# Surrogate-model predictions for materials that may not exist

We ran ML-r²SCAN on ordered ZnSn0.5Ge0.5P2 in I-4, No. 82 and found that its largest thickness-shear coupling k² is 0 %.
We ran ML-r²SCAN+rVV10 on LuCuTe2 in P3m1, No. 156 and found that its V/N is 27 A^3/atom.
We ran ML-r²SCAN on ThCoGe in P4/nmm, No. 129 and found that its interband imaginary permittivity ε″ at 2 eV is 19.
We ran ML-r²SCAN on KCrAs2O5S2 in C2, No. 5 and found that its separation of the two highest valence bands in the VBM spin channel is 0.12 eV.